# Surrogate-model predictions for materials that may not exist (not calculations)

Compound	Space group	Method	Mean linear CTE at 300 K [×10⁻⁶ K⁻¹]
niobium molybdenum nitride NbMo2N3	Pmn21	ML-r²SCAN	5